Estimates for ideal, clean interfaces

{"compound": "Ce(001)/M′-fergusonite-structured YTaO₄(1̄11) interface", "method": "estimated r²SCAN+rVV10", "remark": "this method failed a lab check: a work of adhesion's change between two substrates", "work of interfacial separation per unit area [J m-2]": 1.47}
{"compound": "P4/mmm PdHg(110)/Fm3̄m Pb(111)", "method": "estimated r²SCAN+rVV10", "interface separation energy [J m-2]": 1.5}
{"compound": "P4₂/mnm RuO₂(100)/P6₃mc BeO(112̄0)", "method": "estimated r²SCAN+rVV10", "remark": "this method failed a lab check: work of separation", "interface separation energy [J m-2]": 0.4}
{"compound": "R-3m LiPb(10-11) on I4/mcm Ta2Si(101)", "method": "estimated r²SCAN+rVV10", "interface separation energy [J m-2]": 2.03}